Crystal, Theory, Remark, Work of separation W_sep [J/m²]
Sc5Si3(10-10) (P63/mcm) covered by calcium zirconate (010) (Pnma), ML-r2SCAN+rVV10, this method failed a lab check, 2.37
aluminum niobate (001) (C2/m) covered by strontium sulfide (100) (Fm-3m), ML-r2SCAN+rVV10, this method failed a lab check, 0.49
niobium pentoxide (001) (C2/c) covered by magnesium bromide (0001) (P-3m1), ML-r2SCAN+rVV10, this method failed a lab check, 0.19
I-42m V3S(100) on Cmc21 Gd3GaO6(110), ML-r2SCAN+rVV10, this method failed a lab check, 1.80
InGaN2(010) (Pmc21) [wurtzite (10-10)] covered by scandium phosphate (100) (I41/amd), ML-r2SCAN+rVV10, this method failed a lab check, 0.97
I-42d ZnCN2(100) on F-43m GaP(100), ML-r2SCAN+rVV10, this method failed a lab check, 0.96
barium zinc fluoride (010) (Cmc21) covered by BaAg5(11-21) (P6/mmm), ML-r2SCAN+rVV10, this method failed a lab check, 0.60
RbSmS2(0001) (R-3m) covered by dimolybdenum carbide (101) (Pbcn), ML-r2SCAN+rVV10, this method failed a lab check, 0.44